Note: every value here is a machine-learned estimate of the named method's result; none was calculated or measured. Some random noise has been added.

The surrogate HSE06 functional places the binding energy (energy released when two neutral defects form a neutral pair) for the W_i defect next to the Si_O substitutional defect in bixbyite Y2O3 at 4.1 eV.
Method: surrogate r2SCAN; property: relaxed separation work (lower of the values for leaving the impurity on the film or on the substrate); structure: the Ag(111)-on-FeB-type HfSi(111) interface carrying 4.1 C atoms per square nanometre (remark: not checked against measurements); value: 1.5 J/m².
Estimated work of adhesion (energy per area to part the interface into relaxed surfaces, leaving the impurity where the energy is lower) for the RuAl(110)/ZrO2(111) (baddeleyite structure) boundary decorated with S at an areal density of 2.0 nm^-2 (remark: not checked against measurements) (surrogate r2SCAN): about 0.76 J/m².
Within surrogate r2SCAN, the interfacial segregation energy for the Ga-on-Ge substitution at the Ge(111) face beneath a layer of Be (hcp) (remark: an idealized interface) comes to about 0.1 eV.
Density functional theory with surrogate HSE06 puts the pair binding strength (energy by which the neutral pair lies below its separate neutral constituents) for GaN (P63mc) with one Re atom in place of a host Ga atom sitting right next to the Br-on-N substitution at 0.8 eV.
The surrogate r2SCAN+rVV10 functional places the film-substrate work of separation (including relaxation, with the impurity remaining on the surface where it is more stable) for the In(101)/B-ended TaB2(0001) (aluminium diboride structure) junction incorporating Al at 13.5 atoms per nm² (remark: this method has passed no lab check, and failed one on pairs that react) at about 1.7 J/m².
The short answer is that the surrogate HSE06 pair binding energy (energy of the isolated neutral defects minus that of the neutral pair) for the Re_Al substitutional defect directly beside an interstitial Sc atom in wurtzite AlN is 1.2 eV.
The surrogate r2SCAN segregation energy (minimum dopant energy over interface sites minus its energy within the semiconductor) for CaGe on SiGe(001) with the Li interstitial at the interface (remark: an idealized interface) is -0.5 eV.
We report the surrogate r2SCAN+rVV10 work of separation (relaxed, with the impurity staying on whichever surface gives the lower energy) for a film of Fe(110) on Ni2B(101) (CuAl2 structure) with an amount of F equivalent to 1/3 ML at the interface (remark: this method has passed no lab check, and failed one on pairs that react) as 1.87 J/m2.
Result for one vanadium atom adsorbed on the sheet directly beside one Nb atom in place of a host Te atom in monolayer MoTe2 (remark: all defects neutral), surrogate HSE06 level, pair binding energy: about 0.3 eV.
